These calculated values have been blurred a little, so none is exact.

According to approximate PBE0, the ε(0/+2) − E_v for a Zr-for-Sc substitution paired with a Zr-for-Sc substitution in cubic Sc2O3 equals about 4.8 eV.
Property: Schottky barrier height for electrons; system: the monoclinic TaTe2(20-1)/tetragonal TeO2(100) contact (remark: this method failed a lab check: a barrier's change between two metals on one substrate); approximate r2SCAN+rVV10 with HSE06 band edges value: about 2.43 eV.
Checked the approximate r2SCAN association energy (energy cost of separating the pair) for (La_Sr-V_Ti)^{-3} formed from La_Sr^{+1} + V_Ti^{-4} for a La-for-Sr substitution paired with a Ti monovacancy in tetragonal SrTiO3 (I4/mcm, No. 140) (remark: sensitive to the host's soft mode; the perfect host can distort, which the reference lacks; La_Sr–v_Ti can rearrange into a lower defect; v_Ti can rearrange into a lower defect) and got about 0.19 eV.
In the approximate dielectric-dependent hybrid + spin-orbit coupling description of a β-AlGa0.75In0.25O3/β-Al1.25In0.5Ga0.25O3 heterostructure, strained to β-AlIn0.25Ga0.75O3 (001), the E_c(β-Al1.25In0.5Ga0.25O3) - E_c(β-AlIn0.25Ga0.75O3) is 0.1 eV.
